{"formula": "Ca2Ge2Bi", "sg": "No. 127", "case": "neutral bismuth vacancy (VBi), bismuth-rich environment", "xc": "ML-r²SCAN+rVV10", "formation energy [eV]": 0.81}
{"formula": "GaHf4Sb2", "sg": "No. 194", "case": "neutral antimony vacancy (VSb), antimony-rich environment", "xc": "ML-r²SCAN", "formation energy [eV]": 4.00}
{"formula": "Ra6Lu8V6Si5O43", "sg": "R-3", "case": "neutral O vacancy, O-rich", "xc": "ML-r²SCAN", "formation energy [eV]": 4.38}
{"formula": "NaY(SeO4)2", "sg": "P-1", "case": "neutral Y vacancy, Y-rich", "xc": "ML-r²SCAN", "formation energy [eV]": 15.53}
{"formula": "PtNaKF6", "sg": "No. 149", "case": "neutral fluorine vacancy (VF), fluorine-rich environment", "xc": "ML-r²SCAN", "formation energy [eV]": 3.38}
{"formula": "K3YGe3Os2Au", "sg": "P63mc", "case": "neutral K vacancy, K-rich", "xc": "ML-r²SCAN", "formation energy [eV]": 0.95}
{"formula": "Sn4Ni17Zr6Si3", "sg": "No. 107", "case": "neutral nickel vacancy (VNi), nickel-rich environment", "xc": "ML-GGA-PBEsol", "formation energy [eV]": 0.42}
{"formula": "GaYBa2Te5", "sg": "No. 36", "case": "neutral gallium vacancy (VGa), gallium-rich environment", "xc": "ML-r²SCAN+rVV10", "formation energy [eV]": 2.69}
{"formula": "InAsS4", "sg": "No. 82", "case": "neutral sulfur vacancy (VS), sulfur-rich environment", "xc": "ML-r²SCAN", "formation energy [eV]": 0.94}
{"formula": "In2AuLi", "sg": "No. 225", "case": "neutral gold vacancy (VAu), gold-rich environment", "xc": "ML-r²SCAN+rVV10", "formation energy [eV]": 0.68}
{"formula": "SnBa6Sc12", "sg": "No. 204", "case": "neutral scandium vacancy (VSc), scandium-rich environment", "xc": "ML-r²SCAN", "formation energy [eV]": 0.86}
{"formula": "Ti6ZnN4", "sg": "No. 63", "case": "neutral nitrogen vacancy (VN), nitrogen-rich environment", "xc": "ML-r²SCAN", "formation energy [eV]": 3.73}
{"formula": "Sn3LiSe4", "sg": "No. 139", "case": "neutral selenium vacancy (VSe), selenium-rich environment", "xc": "ML-r²SCAN+rVV10", "formation energy [eV]": 1.49}
{"formula": "RhAg2I6", "sg": "No. 136", "case": "neutral rhodium vacancy (VRh), rhodium-rich environment", "xc": "ML-r²SCAN", "formation energy [eV]": 2.02}
{"formula": "Bi2Sr2Te3Se2", "sg": "No. 73", "case": "neutral tellurium vacancy (VTe), tellurium-rich environment", "xc": "ML-r²SCAN+rVV10", "formation energy [eV]": 1.99}
{"formula": "WBe3N4", "sg": "No. 31", "case": "neutral nitrogen vacancy (VN), nitrogen-rich environment", "xc": "ML-r²SCAN", "formation energy [eV]": 4.05}